To the reader: each result here is what a machine-learned model estimates the named functional would give, not a calculation or measurement. Some random noise has been added.

The ML-predicted r2SCAN functional places the relaxed film-substrate work of separation for Co(0001) on Pt-ended PtCoO2(0001) (delafossite structure) with 8.3e14 B atoms per square centimetre trapped beneath the film (remark: not checked against measurements) at 5.0 J/m².
The table lists the ML-predicted r2SCAN+rVV10 relaxed work of adhesion for the Cd(0001)/B-ended aluminium diboride-type NbB2(0001) interface after the addition of S at 0.43 monolayer coverage (remark: this method has passed no lab check, and failed one on pairs that react) as about 1.0 J/m2.
Turning to a film of Pb(111) on Al-ended 211 MAX-type Ti2AlC(0001) with 1.1e15 C atoms per square centimetre at the interface (remark: this method has passed no lab check, and failed one on pairs that react), the ML-predicted r2SCAN+rVV10 work of separation (relaxed separated slabs minus the joined interface, per unit area, with the impurity on its preferred side) amounts to 0.6 J/m2.
If ML-predicted r2SCAN is used for a film of Mo(110) on tetragonal zirconia-type ZrO2(001) with a sheet density of 1.2e15 P atoms per cm² at the interface (remark: not checked against measurements), the resulting work of separation after relaxation is 0.13 J/m².
For Ru(0001) on B-ended ZrB2(0001) (aluminium diboride structure) with a sheet density of 7.7e14 C atoms per cm² trapped beneath the film (remark: not checked against measurements), the ML-predicted r2SCAN interfacial work of separation is 3.19 J/m².
[ML-predicted r2SCAN+rVV10] The relaxed work of separation (cost per unit area of detaching the film, with the impurity on the more favourable face) for Sn(100) in contact with α-MoB-type MoB(110) across an interface containing O at an areal density of 2.7 nm^-2 (remark: this method has passed no lab check, and failed one on pairs that react) is about 1.5 J/m2.
As for an interface holding an amount of H equivalent to 0.83 ML between Pd(111) and α-cristobalite-type SiO2(101) (remark: this method failed a lab check: a work of adhesion's change between two substrates), the separation energy per unit area (after relaxation, impurity kept on the side that minimizes the energy) with ML-predicted r2SCAN+rVV10 comes out at about 0.23 J/m2.
The table lists the ML-predicted r2SCAN+rVV10 relaxed separation work for the Ru(0001)/MoN(10-10) (δ-MoN structure) junction incorporating N at an areal density of 4.1 nm^-2 (remark: this method has passed no lab check, and failed one on pairs that react) as 1.9 J/m².
With exchange and correlation described by ML-predicted r2SCAN+rVV10, the work of separation for an interface holding an amount of Si equivalent to 1.21 ML between Tl(0001) and W2C(111) (ζ-Fe2N structure) (remark: this method has passed no lab check, and failed one on pairs that react) is 1.1 J/m2.
In this work, the relaxed work of separation (impurity left on the energetically preferred surface) for an overlayer of Ga(010) on TiO2(110) (rutile structure) with 2.6e14 F atoms per square centimetre at the buried interface (remark: not checked against measurements) at the ML-predicted r2SCAN level is 0.99 J/m².
The film-substrate work of separation (including relaxation, with the impurity remaining on the surface where it is more stable) obtained with ML-predicted r2SCAN for the Ta(110)/bixbyite-type In2O3(110) interface after the addition of F at 1/4 monolayer coverage (remark: not checked against measurements) is about 2.6 J/m2.
The relaxed adhesion energy (work per area to split the interface, minimized over which surface keeps the impurity) for Cr(110) in contact with α-MoB-type WB(112) across an interface containing 5.2e14 F atoms per square centimetre (remark: not checked against measurements), according to ML-predicted r2SCAN, is 1.9 J/m2.
ML-predicted r2SCAN+rVV10 | the interface between Pb(111) and Sr-ended cubic perovskite-type SrVO3(001) containing an amount of O equivalent to 0.44 ML (remark: this method has passed no lab check, and failed one on pairs that react) | work of separation (relaxed separated slabs minus the joined interface, per unit area, with the impurity on its preferred side) | 0.8 J/m²
If you need the relaxed work of separation (cost per unit area of detaching the film, with the impurity on the more favourable face) for the Cu(001)/α-cristobalite-type SiO2(101) interface after the addition of a sheet density of 6.1e14 H atoms per cm² (remark: this method failed a lab check: a work of adhesion's change between two substrates), ML-predicted r2SCAN+rVV10 gives 0.39 J/m².
Using ML-predicted r2SCAN+rVV10, we find that the relaxed separation work (lower of the values for leaving the impurity on the film or on the substrate) for Ag(001) bonded to rock salt-type SrO(001) with 9.1 P atoms per square nanometre in between (remark: this method failed a lab check: a work of adhesion's change between two substrates) is 0.8 J/m2.
